Estimated by a model fitted to DFT

Calculations on MoN (11-20) deposited on Sb (0001) with ML-estimated r²SCAN+rVV10 yield a work of separation of 1.4 J/m².
Calculations on V3Sb (111) deposited on SrGa2Te4 (010) with ML-estimated r²SCAN+rVV10 (remark: this method failed a lab check: work of separation) yield a work of separation of 1.3 J/m².
With ML-estimated r²SCAN+rVV10, we obtain for R-3m RbDyO2(10-14) on Ibam Ba2ZnSb2(011) a work of separation of 0.7 J/m².
With ML-estimated r²SCAN+rVV10, we obtain for Ba2ZnSb2 (010) deposited on FeAs2 (010) a work of separation of 0.6 J/m².